Neural-network predictions for possibly hypothetical materials (not simulated directly)

formula	symmetry	functional	RI at 589 nm (along c)
Pb₂IClF₂	#99	ML-r2SCAN shifted to the HSE06 gap + spin-orbit coupling	2.30
Rb₃K₂CuAs₂	#166	ML-r2SCAN shifted to the HSE06 gap + spin-orbit coupling	3.60
Sr2HfS4	I4/mmm	ML-r2SCAN+rVV10 shifted to the HSE06 gap	2.67
ordered SBr₀.₂₅Cl₀.₇₅	#12	ML-r2SCAN shifted to the HSE06 gap + spin-orbit coupling	2.44
Ra₉Pb₇O₂₁	#167	ML-r2SCAN+U shifted to the HSE06 gap	2.54
CsCoIrF6	Cmm2	ML-r2SCAN+U shifted to the HSE06 gap	1.61
Sn₂(SeO₄)₃	#167	ML-r2SCAN+U shifted to the HSE06 gap	1.75
Zn₃Ta₆Si₄O₂₆	#189	ML-r2SCAN shifted to the HSE06 gap	2.00
YSnO₂N	#185	ML-r2SCAN shifted to the HSE06 gap	2.18
Ca₈As₂S₅	#14	ML-r2SCAN+rVV10 shifted to the HSE06 gap	2.73
La₃MnO₆	#36	ML-r2SCAN+U shifted to the HSE06 gap	2.12
MnNbCu₄Si₂S₈	#4	ML-r2SCAN shifted to the HSE06 gap	3.15
BaSrPBr	#160	ML-r2SCAN+rVV10 shifted to the HSE06 gap	2.62
Ba2AlTa3O11	P21/c	ML-r2SCAN shifted to the HSE06 gap	2.04
Cs₈Li₂H₂Br₃Cl₅	#166	ML-r2SCAN+rVV10 shifted to the HSE06 gap	1.66
YPd(BO₃)₂	#148	ML-r2SCAN+U shifted to the HSE06 gap	2.18
Ca₃SbP	#65	ML-r2SCAN+rVV10 shifted to the HSE06 gap	3.61
Cs3K2AuBi2	R-3m	ML-r2SCAN+rVV10 shifted to the HSE06 gap	4.88
Rb₂Pt(OH)₆	#14	ML-r2SCAN+rVV10 shifted to the HSE06 gap	1.77
LiBa2AgO4	C2	ML-r2SCAN shifted to the HSE06 gap	2.34
ordered Cs₀.₅K₀.₅TlTe	#164	ML-r2SCAN shifted to the HSE06 gap + spin-orbit coupling	3.51
CsLiY2Mg2Zn2F16	C2/c	ML-r2SCAN shifted to the HSE06 gap	1.47
KLaSeS	#160	ML-r2SCAN+rVV10 shifted to the HSE06 gap	2.22
H2Pb2BrClO2	P-1	ML-r2SCAN+U+rVV10 shifted to the HSE06 gap	2.17